Estimates, from a fitted model

# ML-estimated mean atomic volume [Å³]; ML-estimated thermal conductivity k [W/(cm K)]
C₁₀H₈Cl₂I₂N₂Zn (P1̄, no. 2): 15.4 0.016
KAlSb₂O₇: 13.6 0.030
CdGaCl₄: 28 0.009
P₃BTeO₉: 13.7 0.026
MnSiIr: 14.0 0.09
Tb₃Sb₅Se₁₂ (I4̄3m, no. 217): 27 0.0072
P₂MoSe₆: 24 0.047
Na₆Zr₅S₁₃: 22 0.017